At the ML-HSE06+SOC level, In0.5Al0.3125Ga0.1875P/In0.1875Al0.0625Ga0.75As0.25P0.75, (110) orientation, at the in-plane lattice constant of GaAs (remark: this method failed a lab check) shows a VBO (first layer − the second layer) of -0.31 eV. At the ML-HSE06+SOC level, ZnCdSe (Zn fraction 0.125)/Ga0.1875Al0.8125As0.8125Sb0.1875, (001) orientation, at the in-plane lattice constant of In0.7Al0.3As (remark: this method failed a lab check) shows a VBO (first layer − the second layer) of -0.80 eV. At the ML-HSE06+SOC level, InGaAs (In fraction 0.3125)/InGaP (In fraction 0.4375), (001) orientation, at the in-plane lattice constant of InP (remark: this method failed a lab check) shows a VBO (first layer − the second layer) of 0.29 eV. At the ML-HSE06+SOC level, ZnS0.6875Te0.3125/In0.4375Ga0.5625P on Si0.5Ge0.5(001) (remark: this method failed a lab check) shows a VBO (first layer − the second layer) of -0.03 eV. At the ML-HSE06+SOC level, AlAsSb (Sb fraction 0.4375)/CdMgTe (Cd fraction 0.5625), (001) orientation, at the in-plane lattice constant of GaSb (remark: this method failed a lab check) shows a VBO (first layer − the second layer) of 0.36 eV. According to ML-HSE06+SOC, AlGaP (Al fraction 0.75)/ZnCdS (Zn fraction 0.4375), (001) orientation, at the in-plane lattice constant of GaP (remark: this method failed a lab check) has a VBO (first layer − the second layer) of 0.57 eV. According to ML-HSE06+SOC, In0.4375Ga0.5625P0.3125Sb0.6875/In0.25Al0.25Ga0.5As0.6875Sb0.3125, (001) orientation, at the in-plane lattice constant of Al0.0625Ga0.9375As (remark: this method failed a lab check) has a VBO (first layer − the second layer) of 0.47 eV. According to ML-HSE06+SOC, GaSbP (P fraction 0.125)/Ge, (001) orientation, at the in-plane lattice constant of In0.125Al0.875As (remark: this method failed a lab check) has a VBO (first layer − the second layer) of 0.25 eV. At the ML-HSE06+SOC level, AlSb/InAsSb (Sb fraction 0.25), (001) orientation, at the in-plane lattice constant of InAs (remark: this method failed a lab check) shows a VBO (first layer − the second layer) of -0.07 eV. According to ML-HSE06+SOC, InGaAs (In fraction 0.6875)/AlGaSb (Al fraction 0.5625), (001) orientation, at the in-plane lattice constant of InP0.8125Sb0.1875 (remark: this method failed a lab check) has a VBO (first layer − the second layer) of -0.45 eV. According to ML-HSE06+SOC, In0.3125Al0.6875As0.5625P0.4375/AlP, (001) orientation, at the in-plane lattice constant of GaAs0.5625P0.4375 (remark: this method failed a lab check) has a VBO (first layer − the second layer) of 0.59 eV. At the ML-HSE06+SOC level, In0.5Al0.0625Ga0.4375As/Hg0.3125Cd0.1875Mg0.5Se on InP(001) (remark: this method failed a lab check) shows a VBO (first layer − the second layer) of 0.85 eV.